- CeO14TiV4 (P-1): ML-r²SCAN electron effective mass m* 28 m_e
- Ca11VP9 (Iba2): ML-r²SCAN electron effective mass m* 6.2 m_e